Estimates, from a fitted model

For each compound: ML-estimated E_g [eV]; ML-estimated formation enthalpy [eV/atom]; ML-estimated bulk modulus B [GPa]; ML-estimated ε_0
Tl2CdSi3Se8: 2.12 -0.58 24.3 14.0
ReSeO: 1.02 -0.93 146 18.4
BaCuSeBr0.2Cl0.8: 2.78 -1.69 43.8 11.1
Cu0.01Bi2SeS1.7Te0.3: 0.47 -0.30 40.9 84
Cs10Zn4Ge4S17: 3.42 -1.19 20.3 7.4
Ba0.8Ca0.2Ge2 [Pnma]: 0.88 -0.58 38.5 20.4
BaSe0.9La0.1 [Fm-3m]: 2.47 -2.20 40.2 12.3
CuSn0.72Fe0.28O3: 1.92 -1.41 170 16.5